Values estimated by a neural network for possibly hypothetical materials

| formula | space group | functional | result |
|---|---|---|---|
| Sn(100) on Y2O3(110) (bixbyite structure) | - | ML-r²SCAN+rVV10 with HSE06 band edges | Φ<sub>Bn</sub> 2.09 eV |
| Ba3CrTi2O9 | P212121 | ML-r²SCAN+U | shear elastic modulus 88 GPa |
| Y<sub>5</sub>Sb<sub>2</sub>Al<sub>13</sub> | Pm | ML-r²SCAN | predicted band gap 0.00 eV |
| Ni<sub>3</sub>PdGe<sub>4</sub> | P2<sub>1</sub>/m | ML-r²SCAN | shear elastic modulus 64 GPa |